Compound & Space group & Theory & Remark & Result \\
\hline
amorphous Ta91Pb9 oxide & - & ML-DFT (r2SCAN) & a learned potential made the glass & static dielectric constant 19.8 \\
InDyI$_{3}$Br & #2 & ML-r2SCAN+rVV10 & - & hole mass 1.08 m_e \\
LiSbSiO$_{5}$ & #15 & ML-DFT (r2SCAN) & - & mean linear thermal expansion at 300 K 6.8 ppm/K \\
(201)-oriented Hf$_{2}$Si surface & #62 & ML-DFT (r2SCAN) & - & surface energy 2.07 J/m² \\